Approximate values: calculated results with some random noise added.

For C_Ge or C_Si at the Ge/Si(110) interface (sheet concentration of 1.59×10¹⁴ atoms/cm²), we find the approximate DFT-HSE06 impurity-induced band-offset change (Ge minus Si) to be about 0.0 eV.
Turning to a substitutional Bi impurity (As or P site) at the In₀.₅Al₀.₅As/InP(001) interface (sheet concentration of 0.72×10¹⁴ atoms/cm²), the approximate DFT-r2SCAN band offset shift (In₀.₅Al₀.₅As − InP) amounts to about 0.0 eV.
What does approximate DFT-r2SCAN give for the band offset shift (In₀.₅Al₀.₅As − In₀.₅Ga₀.₅As) of Fe in place of Al, Ga or In at the interface of In0.5Al0.5As on In0.5Ga0.5As(001) (1.44×10¹⁴ per cm²)? 0.0 eV.
We report the approximate DFT-r2SCAN band offset shift (Al₀.₂₅Ga₀.₇₅As − GaAs) for Bi replacing As at the interface between Al₀.₂₅Ga₀.₇₅As and the GaAs(001) substrate (sheet concentration of 1.56×10¹⁴ atoms/cm²) as about 0.0 eV.
What does approximate DFT-HSE06 give for the change in the band discontinuities (Si₀.₅Ge₀.₅ minus germanium) of interfacial O_i in Si₀.₅Ge₀.₅/Ge(001) (sheet concentration of 1.55×10¹⁴ atoms/cm²) (remark: the alloy is an ordered stand-in)? 0.1 eV.
System: P in place of Sb at the interface of InAs on GaSb(001) (0.66×10¹⁴ per cm²); functional: approximate DFT-r2SCAN; band offset shift (InAs − GaSb): 0.0 eV.
Note that the approximate DFT-r2SCAN band offset shift (In₀.₂₅Ga₀.₇₅As − GaAs) for P replacing As at the interface between In₀.₂₅Ga₀.₇₅As and the GaAs(001) substrate (sheet concentration of 1.56×10¹⁴ atoms/cm²) is about 0.00 eV.
The short answer is that the approximate DFT-r2SCAN change in the band discontinuities (GaP minus silicon) for Ge substituting for Si at the interface between GaP and the Si(001) substrate (sheet concentration of 0.84×10¹⁴ atoms/cm²) is about 0.0 eV.
The value we adopt for the approximate DFT-r2SCAN change in the band discontinuities (Si₀.₅Ge₀.₅ minus silicon) of lead substituted for germanium or silicon at the interface of Si₀.₅Ge₀.₅ grown on Si(110) (sheet concentration of 1.19×10¹⁴ atoms/cm²) (remark: the alloy is an ordered stand-in) is about -0.01 eV.
Entry for Sc in place of Ga or In at the interface of In0.25Ga0.75N on GaN(0001) (2.85×10¹⁴ per cm²) (remark: a nearly equal site gives another shift): approximate DFT-HSE06 band offset shift (In₀.₂₅Ga₀.₇₅N − GaN) = 0.14 eV.
The approximate DFT-r2SCAN result for the change in the band discontinuities (GaAs minus germanium) of C substituting for Ge at the interface between GaAs and the Ge(110) substrate (sheet concentration of 0.73×10¹⁴ atoms/cm²) is about 0.0 eV.
We consider interstitial O at the Si/Si₀.₇₅Ge₀.₂₅(001) interface (sheet concentration of 1.66×10¹⁴ atoms/cm²) (remark: the alloy is an ordered stand-in; a nearly equal site gives another shift), for which the approximate DFT-HSE06 change in the band-edge discontinuities (silicon minus Si₀.₇₅Ge₀.₂₅) is -0.07 eV.
Estimated band offset shift (Al₀.₅Ga₀.₅As − GaAs) for Bi replacing As at the interface between Al₀.₅Ga₀.₅As and the GaAs(001) substrate (sheet concentration of 1.56×10¹⁴ atoms/cm²) (approximate DFT-HSE06): 0.0 eV.
Question: For N in place of Ge or Si at the interface of Si0.75Ge0.25 on Si(001) (1.69×10¹⁴ per cm²) (remark: another sort of site lies lower; the alloy is an ordered stand-in; a nearly equal site gives another shift), what is the change in the band discontinuities (Si₀.₇₅Ge₀.₂₅ minus silicon) in approximate DFT-HSE06? Answer: 0.04 eV.
Approximate DFT-HSE06 band offset shift (In₀.₂₅Ga₀.₇₅As − GaAs) for a substitutional Al impurity (Ga or In site) at the In₀.₂₅Ga₀.₇₅As/GaAs(001) interface (sheet concentration of 1.56×10¹⁴ atoms/cm²): 0.0 eV.
Question: For carbon substituted for germanium or silicon at the interface of Si₀.₅Ge₀.₅ grown on Si(111) (sheet concentration of 1.95×10¹⁴ atoms/cm²) (remark: the alloy is an ordered stand-in), what is the change in the band discontinuities (Si₀.₅Ge₀.₅ minus silicon) in approximate DFT-r2SCAN? Answer: -0.06 eV.
What does approximate DFT-r2SCAN give for the change in the band discontinuities (Si₀.₅Ge₀.₅ minus germanium) of interfacial O_i in Si₀.₅Ge₀.₅/Ge(001) (sheet concentration of 1.55×10¹⁴ atoms/cm²) (remark: the alloy is an ordered stand-in)? 0.05 eV.
With approximate DFT-r2SCAN, the band offset shift (In₀.₅Al₀.₅P − In₀.₅Ga₀.₅P) for an interstitial hydrogen atom at the interface of In₀.₅Al₀.₅P grown on (001)-oriented In₀.₅Ga₀.₅P (sheet concentration of 1.55×10¹⁴ atoms/cm²) is about -0.02 eV.
